formula & theory & GB segregation free energy [eV] \\
\hline
nickel containing dissolved oxygen at 900 kelvin & ML-DFT-r2SCAN & -1.26 \\
ruthenium containing dissolved strontium at 650 kelvin & ML-DFT-r2SCAN & -1.67 \\